Values estimated by a neural network for known or invented materials.

[ML-DFT-r2SCAN] amorphous Al41Hf39Sr12La8 oxynitride with 20% N (remark: a learned potential made the glass): static k value = 15